Machine-learned estimates follow: all values approximate what the named method would give, and none is a calculation or measurement. Some random noise has been added.

Modelling silicon containing an extra H atom between lattice sites attached to a vacancy with four Te on neighbouring lattice sites with ML-HSE06, one finds that the attachment energy (one extra neutral interstitial joining a neutral cluster, positive if bound) is 0.7 eV.
If you need the pair binding energy for the 1NN complex of one N atom in place of a host O atom with the H_O substitutional defect in bixbyite Y2O3 (remark: all defects neutral), ML-HSE06 gives about 0.8 eV.
The ML-r2SCAN minimum segregation energy (interface minus semiconductor interior, at the most favourable site) for C at a site normally held by Si at the interface that Si(110) forms with Hf2Au (remark: an idealized interface) is -2.2 eV.
Entry for a single Co interstitial immediately neighbouring substitutional C on the Si site in silicon: ML-HSE06 pair binding energy (neutral charge states, negative if unbound) = 0.72 eV.
ML-HSE06 predicts the defect-pair binding energy for a single Cu atom replacing Ge immediately neighbouring a vacancy left by a missing Ge atom in SiGe, ordered as zinc blende (the real alloy is random) (remark: all defects neutral) to be 1.5 eV.
In the ML-r2SCAN+rVV10 description of Ni(001) in contact with X2 oxyorthosilicate-type Y2SiO5(-111) across an interface containing 1.2e15 C atoms per square centimetre (remark: this method failed a lab check: a work of adhesion's change between two substrates), the impurity-modified work of separation is 1.4 J/m2.
The entry for amorphous Hf0.7Al0.3O1.59N0.18 on SiGe(001) with an interstitial Hf atom at the interface (remark: an idealized interface; a learned potential made the glass) records the ML-r2SCAN segregation energy (energy change on moving the dopant from inside the semiconductor to its most stable interface site) as about -5.2 eV.
For the relaxed interfacial work of separation of the Mg(0001)/CrB-type YSi(010) junction incorporating 1.18 ML of B (remark: this method has passed no lab check, and failed one on pairs that react), ML-r2SCAN+rVV10 yields about 1.9 J/m².
With ML-HSE06, the trap binding energy (last interstitial only, all species neutral, positive if trapped) for Cu at an interstitial site trapped by a monovacancy with three Zn substituted in its first shell in Si (Fd-3m) is 2.5 eV.
The ML-HSE06 functional places the binding energy (neutral pair relative to its separate neutral parts, positive if bound) for the Sb-on-Ge substitution in the first coordination shell of the Pd interstitial in SiGe at 0.57 eV.
At the ML-r2SCAN+rVV10 level, the relaxed separation energy per unit area for Ni(111) on α-silicon nitride-type Si3N4(0001) with 7.7 atoms/nm² of H trapped beneath the film (remark: this method failed its lab check) is 1.7 J/m2.
